Machine-learning estimates, not calculations

At the ML-predicted r2SCAN+rVV10 level, a film of Ti₅Te₄ (100) [I4/m] on ScB₁₂ (110) [Fm3̄m] shows an ideal work of separation (W_sep) of 1.48 J/m^2.